Surrogate-model predictions

{"formula": "wurtzite GaN", "sg": "P63mc", "case": "Y on Ga's site next to interstitial N", "xc": "estimated HSE06", "E_bind (neutral defects, positive = bound) [eV]": 0.32}
{"formula": "beta-Si3N4", "case": "B substitutional on Si neighboring a La substitutional on Si", "xc": "ML-estimated HSE06", "E_bind ((B_{Si}-La_{Si})⁺ from B_{Si}⁰ + La_{Si}⁺, positive = bound) [eV]": 1.51}
{"formula": "hafnon (HfSiO4)", "case": "F substitutional on O neighboring interstitial Cu", "xc": "surrogate HSE06", "E_bind (neutral defects, positive = bound) [eV]": 3.31}
{"formula": "ferroelectric orthorhombic HfO2", "case": "P substitutional on Hf neighboring a missing Hf atom", "xc": "ML-estimated HSE06", "E_bind ((P_{Hf}-V_{Hf})⁻ from P_{Hf}⁺ + V_{Hf}²⁻, positive = bound) [eV]": 1.3}
{"formula": "2H-MoS2", "sg": "P63/mmc", "case": "Mn on Mo's site next to N on S's site", "xc": "ML-predicted HSE06", "E_bind ((Mn_{Mo}-N_{S})⁰ from Mn_{Mo}⁺ + N_{S}⁻, positive = bound) [eV]": 0.59}
{"formula": "4H-SiC", "sg": "P63mc", "case": "Sb substitutional on C neighboring a missing Si atom", "xc": "ML-predicted HSE06", "E_bind (neutral defects, positive = bound) [eV]": 5.98}
{"formula": "cubic diamond (C)", "case": "Re substitutional neighboring a C interstitial", "xc": "estimated HSE06", "E_bind (neutral defects, positive = bound) [eV]": 5.86}
{"formula": "InGaZnO4", "sg": "P2/m", "case": "Ca on In's site next to F on O's site, an ordered alloy", "xc": "surrogate HSE06", "E_bind ((Ca_{In}-F_{O})⁰ from Ca_{In}⁻ + F_{O}⁺, positive = bound) [eV]": 0.64}
{"formula": "GaAs", "case": "As-on-Ga antisite defect neighboring a Sn substitutional on Ga", "xc": "surrogate HSE06", "E_bind ((As_{Ga}-Sn_{Ga})²⁺ from As_{Ga}⁺ + Sn_{Ga}⁺, positive = bound) [eV]": -0.25}
{"formula": "Si", "case": "interstitial Fe neighboring a Si interstitial", "xc": "ML-predicted HSE06", "E_bind ((Fe_{i}-Si_{i})²⁺ from Fe_{i}⁺ + Si_{i}⁺, positive = bound) [eV]": 0.79}
{"formula": "rhombohedral perovskite LaAlO3", "case": "Hf substitutional on La neighboring a Ti substitutional on Al", "xc": "estimated HSE06", "E_bind ((Hf_{La}-Ti_{Al})⁺ from Hf_{La}⁺ + Ti_{Al}⁰, positive = bound) [eV]": 0.18}
{"formula": "MgO", "case": "C substitutional on O neighboring a P substitutional on O", "xc": "ML-predicted HSE06", "E_bind (neutral defects, positive = bound) [eV]": 2.29}
{"formula": "zinc blende Si0.5Ge0.5", "case": "C substitutional on Si neighboring interstitial Mn, ordered alloy structure", "xc": "estimated HSE06", "E_bind (Fermi energy at the valence band edge, positive = bound) [eV]": 0.25}
{"formula": "θ-Al2O3", "sg": "C2/m", "case": "Ga on Al's site next to interstitial Cr", "xc": "ML-predicted HSE06", "E_bind ((Ga_{Al}-Cr_{i})⁰ from Ga_{Al}⁰ + Cr_{i}⁰, positive = bound) [eV]": 0.26}
{"formula": "h-BN", "sg": "P63/mmc", "case": "Ta on B's site next to interstitial Mn", "xc": "estimated HSE06", "E_bind ((Ta_{B}-Mn_{i})³⁺ from Ta_{B}²⁺ + Mn_{i}⁺, positive = bound) [eV]": -0.8}
{"formula": "rutile (TiO2)", "case": "Nb substitutional on Ti neighboring a Sc substitutional on Ti", "xc": "ML-estimated HSE06", "E_bind ((Nb_{Ti}-Sc_{Ti})⁺ from Nb_{Ti}⁺ + Sc_{Ti}⁰, positive = bound) [eV]": 0.02}